* Ag2BeSnSe4 (silver beryllium tin selenide) (space group #82): ML-r²SCAN bulk modulus B0 56 GPa
* Pd3Au2H (palladium gold hydride) (space group #44): ML-r²SCAN Drude plasma energy ħΩ_p 5.6 eV